Predictions of a model fitted to DFT for known or invented materials (not calculations).

crystal & space group & case & method & work function Φ [eV] \\
\hline
RhPd14Sb & P4/ncc & (100) surface & ML-DFT (r2SCAN) & 4.8 \\